- Pd5PtAu4 (P4/mmm): ML-r²SCAN lowest plasma frequency ωp 5.0 eV
- Ra2HoBiO6 (Fm-3m): ML-r²SCAN phonon contribution to the Helmholtz free energy (T = 200 K) 27 meV per atom